Ni5InSe8 (F-43m); ML-r2SCAN; plasma energy: 2.31 eV
BaMgRhSi (P4/nmm); ML-r2SCAN; plasma energy: 3.79 eV
Y8InAl3Te4 (Pmna); ML-r2SCAN+rVV10; plasma energy: 2.05 eV
PtTl2 (I4/mcm); ML-r2SCAN+rVV10; plasma energy: 4.92 eV
BiMg2IrO8 (Cmmm); ML-r2SCAN; plasma energy: 0.77 eV
NbRhCo (Imma); ML-r2SCAN; plasma energy: 3.13 eV
Nd2Cu15Sr2 (R-3m); ML-r2SCAN; plasma energy: 3.55 eV
Mn4FeCo5Pt6 (Pmmm); ML-r2SCAN; plasma energy: 4.76 eV
Ti21Al7InCo4O3 (P-62m); ML-r2SCAN; plasma energy: 1.75 eV
Sr3La9V16Fe5 (Pmm2); ML-r2SCAN; plasma energy: 1.56 eV
ScHf2W (Pnma); ML-r2SCAN; plasma energy: 2.28 eV
NiPd5Zn6 (Cmmm); ML-r2SCAN; plasma energy: 6.59 eV
Ca4LaMg3Ni6 (C2/c); ML-r2SCAN; plasma energy: 2.55 eV
LiAuY (F-43m); ML-r2SCAN; plasma energy: 4.47 eV
Sr2Y2Cd2Mo3Ir (P-42m); ML-r2SCAN; plasma energy: 2.87 eV
AlPt2SnBi (P21/m); ML-r2SCAN+rVV10; plasma energy: 4.82 eV